| formula | symmetry | functional | valence-band spin-splitting energy [meV] |
|---|---|---|---|
| Sr3Ag2Br8 | C2/m, No. 12 | ML-r2SCAN+SOC | 0.00 |
| Ti7Mg2O16 | R-3, No. 148 | ML-r2SCAN+SOC | 0.00 |
| AlBaKP2O8 | Cc, No. 9 | ML-r2SCAN+SOC | 0.09 |
| C5HF4I | Pnma, No. 62 | ML-r2SCAN+SOC | 0.00 |
| W3BaO10 | P2_1/c, No. 14 | ML-r2SCAN+SOC | 0.00 |
| La4Te2SeO4 | C2/m, No. 12 | ML-r2SCAN+SOC | 0.00 |
| NaCdIn2(PaO4)3 | C2/c | ML-r2SCAN+SOC | 0.00 |
| EuThSi2O7 | C2 | ML-r2SCAN+SOC | 8.81 |